Estimates for ideal, clean interfaces

{"formula": "Mg2Sn(110) with a Fe3Al(110) overlayer", "xc": "ML-r2SCAN+rVV10", "remark": "this method failed a lab check: work of separation", "W_sep [J m⁻²]": 1.9}